crystal & method & remark & electron barrier [eV] \\
\hline
film of Pt2Ga3 on β-Ga2O3(100) & ML-r²SCAN with HSE06 band edges & this method failed a lab check & 0.51 \\
film of HfPt3 on Ge(111) & ML-r²SCAN with HSE06 band edges & this method failed a lab check & 0.66 \\
film of Ti5Si3 on α-Ga2O3(11-20) & ML-r²SCAN with HSE06 band edges & this method failed a lab check & 0.35 \\
film of TiS on α-Ga2O3(0001) & ML-r²SCAN with HSE06 band edges & this method failed a lab check & 0.18 \\
film of YSn3 on O-terminated diamond(110) & ML-r²SCAN with HSE06 band edges & this method failed a lab check & 3.92 \\
NbRh3 on 4H-SiC(000-1) & ML-r²SCAN with HSE06 band edges & this method failed a lab check & 1.18 \\
VGe2 on Si(111), with segregated La & ML-r²SCAN with HSE06 band edges & this method failed a lab check & 0.33 \\
Ni2Si on GaN(000-1) & ML-r²SCAN with HSE06 band edges & this method failed a lab check & 0.82 \\